RhCs4SbCl12 (P4/mmm, no. 123) by ML-r2SCAN+rVV10 → electron m* (∥ c) 1.58 mₑ
AlB8CO6 (I4/mmm) by ML-r2SCAN → C12 89 GPa
Mn2Ru2O7 (C2) by ML-r2SCAN+U → v_l 6.64 km s⁻¹
Mg2Zr2CuAgAu2 (P-4m2) by ML-r2SCAN → Im ε_inter at ħω = 0.75 eV 41.7